Surrogate-model predictions

compound; functional; remark; interfacial work of separation [J/m2]
TlInTe2(110)/LiF(100) junction; ML-estimated r²SCAN+rVV10; -; 0.12
film of Ce(111) on SrSnO3(001); ML-estimated r²SCAN+rVV10; this method failed a lab check: a work of adhesion's change between two substrates; 3.66
Ca4Al6O13(100)/PbCl2(100) junction; ML-estimated r²SCAN+rVV10; -; 0.71
MgB2(10-11)/KZnF3(100) junction; ML-estimated r²SCAN+rVV10; this method failed a lab check: work of separation; 1.43
CuAu3(100)/NiAl(110) junction; ML-estimated r²SCAN+rVV10; -; 3.08
TaTe2(20-1)/NdCd(111) junction; ML-estimated r²SCAN+rVV10; -; 1.49
Ti2O(01-11)/KO(111) junction; ML-estimated r²SCAN+rVV10; this method failed a lab check: work of separation; 0.35
SrMg(110)/NiMnSb(110) junction; ML-estimated r²SCAN+rVV10; -; 1.98
Sr2Nb2O7(010)/BaO(100) junction; ML-estimated r²SCAN+rVV10; -; 0.81
P3121 Te(10-10) on Cmcm Al2TiO5(010); ML-estimated r²SCAN+rVV10; -; 0.31
film of Cr(110) on TaSi2(0001); ML-estimated r²SCAN+rVV10; this method has passed no lab check, and failed one on pairs that react; 4.59
ZrB12(100)/Ag(111) junction; ML-estimated r²SCAN+rVV10; -; 1.93
Fm-3m Co2MnGe(110) on Fm-3m NaH(100); ML-estimated r²SCAN+rVV10; this method failed a lab check: work of separation; 0.97
P41212 TeO2(101) on Pm-3m Ca3PN(100); ML-estimated r²SCAN+rVV10; -; 2.27
P4/mbm Hf3Ge2(110) on P42/mnm MoO2(101); ML-estimated r²SCAN+rVV10; -; 3.68
KNdTe2(10-14)/K2Te(110) junction; ML-estimated r²SCAN+rVV10; -; 0.36